{"compound": "hexagonal Pd₂Si(10-10)/cubic Ca₃BiN(110)", "method": "ML-r2SCAN+rVV10 with HSE06 band edges", "remark": "this method failed a lab check", "electron barrier [eV]": 0.86}
{"compound": "rhombohedral Mn₃WO₆", "space_group": "R3, rhombohedral", "method": "ML-r2SCAN+U and HSE06", "electronic permittivity": 4.83}
{"compound": "melt-quenched amorphous AlSiOxNy (Al:Si = 58:42, O:N = 44:56)", "method": "ML-r2SCAN", "remark": "a learned potential made the glass", "static dielectric constant": 8.8}
{"compound": "orthorhombic CoO₂", "space_group": "Pnma, orthorhombic", "method": "ML-HSE06", "hole mass [m_e]": 2.37}